- Mg<sub>3</sub>Al/Al<sub>2</sub>O<sub>3</sub> stack: ML-r²SCAN (remark: a learned potential made the glass; this method failed a lab check) WF_eff 3.39 eV
- triclinic AgZn<sub>3</sub>InS<sub>5</sub> in P1, strontium replacing silver: ML-HSE (remark: further charges may be stable) (+/0) defect level above the top of the valence band 2.41 eV